Crystal, Functional, Interface dipole [eV]
hexagonal GaS(0001) covered by hexagonal Zr5Al3C(10-10), ML-r2SCAN+rVV10, -0.07
orthorhombic Sr2Ta2O7(010) covered by trigonal CaZn2P2(10-11), ML-r2SCAN+rVV10, 0.63
tetragonal Ba4As2O(001) covered by rock-salt LiF(100), ML-r2SCAN+rVV10, -0.12
cubic Tm2O3(110) covered by orthorhombic NiGe(001), ML-r2SCAN+rVV10, 2.19
cubic NaF(100) covered by tetragonal Si3Ge(110) [diamond structure (100)], ML-r2SCAN+rVV10, 2.40
Pa-3 CoS2(100) on R-3m Ba3Nb2O8(01-12), ML-r2SCAN+rVV10, 1.16
cubic InP(100) covered by orthorhombic TiSi(210), ML-r2SCAN+rVV10, -0.65
cubic SrS(100) covered by cubic ScAl3(110), ML-r2SCAN+rVV10, 1.33